Surrogate-model predictions

At the surrogate r²SCAN+rVV10 level, P63/mmc PtSb(10-10) on Fm-3m HfC(100) shows an ideal work of separation of 1.11 J/m2. According to surrogate r²SCAN+rVV10, Fm-3m NdSb(100) on I41/amd HfSiO4(110) (remark: this method failed a lab check: work of separation) has an ideal work of separation of 0.69 J/m2. At the surrogate r²SCAN+rVV10 level, a Sc₃InN (100) (Pm-3m)/VN (100) (Fm-3m) stack shows an ideal work of separation of 2.73 J/m2. According to surrogate r²SCAN+rVV10, Im-3m Nb(100) on I-42d SiO2(110) (remark: this method failed a lab check: work of separation) has an ideal work of separation of 2.19 J/m2.